Surrogate-model predictions

{"formula": "monoclinic hafnia", "case": "substitutional beryllium impurity at the hafnium site complexed with an interstitial nitrogen atom", "xc": "ML-estimated HSE06", "remark": "shallow levels aren't counted", "(+/0) thermodynamic transition level above the valence band edge [eV]": 2}